ML estimates for real and hypothetical materials (not simulated directly)

[ML-r2SCAN] FeGaO18Sn4Sr6 in Cmc2_1: log moment slope with log volume = 0.3